Predictions of a model fitted to DFT for materials that may not exist (not first-principles results)

Calculations on triclinic RuTa2O4 (space group P-1) with ML-r²SCAN yield a predicted Eg of 0.00 eV. Calculations on amorphous Zr0.6Y0.4O1.1N0.47 on GaN with ML-r2SCAN with hybrid band edges (remark: a learned potential made the glass; this method failed a lab check) yield a conduction band offset (insulator minus the semiconductor) of 0.89 eV. Calculations on P6_3/mmc Ti(10-10) on top of F-43m SiC(100), coincidence cell 2 with ML-r2SCAN+rVV10 (remark: this method failed a lab check) yield a separation work of 6.15 J/m2. Calculations on amorphous Si90La10 oxynitride with 27% N with an ML model of a learned potential yield a density ρ of 2.95 g/cm³.